# Approximate values from a learned model for real and hypothetical materials (not calculations)

Sr₃ZnO₄ in Pmmm by ML-DFT-r2SCAN → estimated gap slope with log volume -2.97 eV
Ca₂Mg(CO₃)₃ in P2₁2₁2₁ by ML-r2SCAN shifted to the HSE06 gap → Abbe number 70
Y4In3PdPt8 in Imm2 by ML-DFT-r2SCAN → interband ε2 (1.25 eV) 29.0
Ca₄IrZn₃ in P4/mmm by ML-DFT-r2SCAN → least unscreened plasma energy over polarisations 4.99 eV
ZrSiRu₂ in Fm3̄m by ML-DFT-r2SCAN → lead of parallel spins over the best other order -3 meV per magnetic atom
TaGe5 in P6322, neutral Ta vacancy, Ta-rich by ML-DFT-r2SCAN → change of net moment 0.00 μB
CoAlSe₃ in R3̄ by ML-r2SCAN+rVV10 → vibrational free energy (100 K) 34.0 meV/atom
SrCa2Zn5Sn3Ir2 in Pmmm by ML-DFT-r2SCAN → mean sound speed 2.44 km/s
Ba₃Sc₂In₉ in Immm by ML-DFT-r2SCAN → reflectance (550 nm) 54.9 %
Ce₃TiSb₅ in P6₃/mcm by ML-r2SCAN+rVV10 → colour CIELAB (L*) 76.1
NaSi2As3 in Cmc21 by ML-DFT-r2SCAN → vibrational free energy (50 K) 37.8 meV/atom
Ta₂SiGa in P4/mmm by ML-DFT-r2SCAN → elastic constant (C12) 176 GPa
ordered Cs₃Ta₀.₄Nb₀.₆Se₄ in P1̄ by ML-DFT-HSE06 → estimated band gap with spin-orbit coupling 2.35 eV
Sr₃Pd₇Fe₂ in R3̄m by ML-DFT-r2SCAN → permittivity at 633 nm (ε2) 19.5
V6InSi in Pm-3 by ML-DFT-r2SCAN → interband ε2 (3 eV) 20.2
Pt9CuSi2 in P42/mcm by ML-DFT-r2SCAN → hydrostatic bulk modulus 253 GPa